- rhombohedral Ac1 O3 Ra1 (space group R3): ML-hybrid DFT (HSE06) estimated energy band gap 3.58 eV
- (101)-oriented tetragonal Ag3 Al1 surface (space group P4/nmm): ML-DFT (r2SCAN) E_vac − E_F 4.34 eV
- cubic Sn (space group Im-3m), dilute-limit N incorporation: ML-DFT (r2SCAN) impurity solution energy relative to its pure element 2.33 eV
- Ba2Ca3Ge2N6 (space group C2/m), (110) surface: ML-DFT (r2SCAN) ionisation energy 2.43 eV
- (51-1)-oriented monoclinic Au1 Pd8 Zn2 surface (space group C2/m): ML-DFT (r2SCAN) E_vac − E_F 5.07 eV
- tetragonal Co4 Mn3 Ta1 (space group I4/mmm), Mn diffusion via vacancies, path: the easiest: ML-r2SCAN on a learned potential's paths barrier height for migration 1.64 eV
- Si(111) with a Mo3Ga overlayer, with segregated S: ML-r2SCAN with HSE06 band edges (remark: this method failed a lab check) n-type Schottky barrier height 0.43 eV
- interface of CdSe with MgS (substrate: InP(001)): ML-HSE06 with spin–orbit coupling (remark: this method failed a lab check) valence-band edge of CdSe above that of MgS 1.42 eV
- C54 RuAl2, Li interstitial (Li(i)): ML-hybrid DFT (HSE06) (remark: further charges may be stable) (0/+1) CTL above the VBM 0.58 eV
- tetragonal F1 O3 Sc1 Sr2 (space group P4/nmm): ML-DFT (r2SCAN) hole mass 1.74 m₀
- orthorhombic La2 Ni2 Zn1 (space group Immm): ML-r2SCAN+rVV10 B_0 75 GPa
- hexagonal C (space group P6_3/mmc), dilute-limit Ir incorporation: ML-r2SCAN+rVV10 impurity solution energy relative to its pure element 5.61 eV
- monolayer MoTe2 on Bi(01-12): ML-r2SCAN+rVV10 energy per unit area to separate the interface into unrelaxed slabs 0.36 J/m²
- SrCl2(110) on AlN(11-20): ML-r2SCAN+rVV10 with HSE06 band edges valence-band edge of SrCl2 above that of AlN -1.59 eV
- 6H-SiC(000-1) with a Fe overlayer: ML-r2SCAN with HSE06 band edges (remark: this method failed a lab check) n-type Schottky barrier height 1.03 eV
- triclinic C10H11NTe (space group P-1): ML-r2SCAN+rVV10 heat of formation 0.02 eV/atom
- (10-12)-oriented trigonal C2 Hf1 Nb3 surface (space group P-3m1): ML-DFT (r2SCAN) E_vac − E_F 3.90 eV
- (021)-oriented orthorhombic Hf1 I3 surface (space group Pmmn): ML-RPBE DFT (RPBE) adsorption energy for O* -0.84 eV
- monolayer phosphorene on Ir(110): ML-r2SCAN+rVV10 with HSE06 band edges (remark: this method failed a lab check) n-type Schottky barrier height 0.52 eV
- monoclinic Al1 Mg1 Na3 O6 Sn1 (space group C2): ML-DFT (r2SCAN) static k value 9.5
- niobium lanthanum oxide glass (La/(Nb+La) = 0.13): ML-r2SCAN with HSE06's shift (remark: a learned potential made the glass; this method failed a lab check) estimated band gap energy by the Tauc method 4.23 eV
- MgV2O6 (space group C2/m): ML-HSE06, on the structure from r2SCANh ε_∞ (HSE06) 4.18
- (101)-oriented tetragonal Cd4 Mg1 Se5 surface (space group I-4): ML-r2SCAN+rVV10 ionisation energy 6.09 eV
- (010)-oriented monoclinic Ga2 Se1 Te2 surface (space group Cc): ML-r2SCAN+rVV10 ionisation energy 5.40 eV
- Nb (space group Im-3m), dilute Sc solute: ML-DFT (r2SCAN) impurity solution energy relative to its pure element 0.56 eV
- Fd-3m YPt2(110) on P42/mnm RuIn3(001): ML-r2SCAN+rVV10 with HSE06 band edges (remark: this method failed a lab check) n-type Schottky barrier height 0.35 eV
- triclinic Ba4 Na1 O13 S2 Tl1 (space group P-1): ML-DFT (r2SCAN) G 25.7 GPa
- rhombohedral Sc2 Se9 Zr3 (space group R-3m), neutral Se vacancy (VSe), Se-rich: ML-r2SCAN+rVV10 formation energy E_f 3.33 eV
- tetragonal Ca1 In8 Rh4 (space group I4/mmm): ML-DFT (r2SCAN) (remark: without LO-TO splitting) highest phonon wavenumber at q = 0 (without LO–TO splitting) 210 1/cm
- monoclinic Hf1 Mg3 N4 Sr1 (space group Cm): ML-DFT (r2SCAN) mean κ_lat at 300 K with no phonon–isotope scattering (r2SCAN phonon BTE) 7.7 W/mK
- Sc2CoInGe5 (space group Amm2): ML-DFT (r2SCAN) heat of formation -0.35 eV/atom
- AgInP2Se6 bilayer: ML-r2SCAN+rVV10 (remark: this method failed a lab check) work of separation W_sep 0.266 J/m²